Estimated by a model fitted to DFT

## monoclinic HfO2, P_Hf-Si_Hf pair
ML-predicted HSE06 results
defect-pair binding energy for P_Hf(-1) + Si_Hf(-2) → P_Hf–Si_Hf(-3): 0.48 eV